| compound | symmetry | method | remark | current spin polarization [%] |
|---|---|---|---|---|
| Ba₆MgCu₂ | C2/m | ML-DFT-r2SCAN | - | 0 |
| Eu₅Ge₃O₁₂F | P-1 | ML-DFT-r2SCAN | - | 100 |
| SnFeRhPt | I-4m2 | ML-DFT-r2SCAN | - | 52 |
| LaScCo₂C₂ | P-4m2 | ML-DFT-r2SCAN | - | 9 |
| Tb₃V₈Zn₃NiSn₂ | Cmcm | ML-DFT-r2SCAN | 4f moments left out | 3 |
| Cu8In3Sn | R3m | ML-DFT-r2SCAN | - | 15 |
| Mn₂IrAu | Pmm2 | ML-DFT-r2SCAN | - | 22 |
| WNiPd₁₄ | P-3m1 | ML-DFT-r2SCAN | - | 0 |
| Cr5Fe42Co28Si5 | P-62m | ML-DFT-r2SCAN | - | 61 |
| MnNi9Ga2 | P4/mmm | ML-DFT-r2SCAN | - | 42 |
| Sc₂Co₃Ni | R-3m | ML-DFT-r2SCAN | - | 39 |
| NbV₂Au₉ | P4/mmm | ML-DFT-r2SCAN | - | -12 |